Task: estimate the ML-DFT (r2SCAN) result for Ga/Zr site exchange in ZrGa2 in P6222, #180 (charge: 0).
Answer: formation energy of a pair of neighbouring anti-site defects 2.83 eV

Task: estimate the ML-r2SCAN+rVV10 with HSE06 band edges result for R-3m CaCN2(01-12) on Pbcn BiVO4(010).
Answer: valence band step from the substrate to the film 1.71 eV

Q: What does ML-r2SCAN+rVV10 give for K2NaZn4InF12 in Imm2, #44?
A: The hole effective mass m_p* is 2.24 m₀.

Task: estimate the ML-r2SCAN with hybrid band edges result for a-Ga0.9In0.1O1.5 on Ge (remark: a learned potential made the glass; this method failed a lab check).
Answer: conduction-edge offset (barrier for electrons) 0.13 eV

Task: estimate the ML-r2SCAN+rVV10 result for a film of SrZnF4(001) [I41/a] on MoS2(0001) [P63/mmc] (remark: this method failed a lab check).
Answer: ideal work of separation 0.29 J m-2

Task: estimate the ML-DFT (r2SCAN) result for Cu2MgCr4S8 in R-3m, #166 (T/K = 300).
Answer: κ_lat without phonon-isotope scattering 2.72 W m-1 K-1

Task: estimate the ML-hybrid DFT (HSE06) result for Li15Sb5Se10S6O4 in P21, #4.
Answer: predicted band-gap energy 2.59 eV

Task: estimate the ML-DFT (r2SCAN) result for MgZn2Pt6 in C2/m, #12.
Answer: bare plasma frequency ω_pl 4.09 eV

Q: What does ML-r2SCAN+rVV10 with HSE06 band edges give for an arsenic interstitial (As_i) in TlAl2As3 in Cc, #9 (at the defect's most favorable μ limit) (remark: further charges may be stable)?
A: The defect formation enthalpy with the Fermi energy at midgap is 3.04 eV.

Q: What does ML-DFT (r2SCAN) give for W15CoRu48 in Fmm2, #42?
A: The bulk modulus is 329 GPa.

Task: estimate the ML-r2SCAN with HSE06 band edges result for LaTe on GaP(110) (remark: this method failed a lab check).
Answer: Schottky barrier to the conduction band 1.15 eV

Q: What does ML-hybrid DFT (HSE06) give for Sr3PbMg2Mo2O12 in P42/n, #86?
A: The predicted band-gap energy is 3.02 eV.

Task: estimate the ML-DFT (r2SCAN) result for Co7Cu in Fmm2, #42.
Answer: shear modulus μ 86 GPa

Q: What does an ML model of a dielectric-dependent hybrid+SOC give for the SrGeO3/Ca0.5Pb0.5SnO3 heterojunction on KTaO3(001) (remark: this method failed a lab check)?
A: The conduction band step from the first layer to the second layer is 1.90 eV.

Task: estimate the ML-DFT (r2SCAN) result for amorphous As27Ge14Si5Se54 (remark: a learned potential made the glass).
Answer: static relative permittivity 9.7

Q: What does ML-hybrid DFT (HSE06) give for carbon incorporated on the nitrogen sublattice (C_N) in Mg2NbN3 in C2/c, #15 (remark: further charges may be stable)?
A: The acceptor ionization energy (0/1-) is 0.48 eV.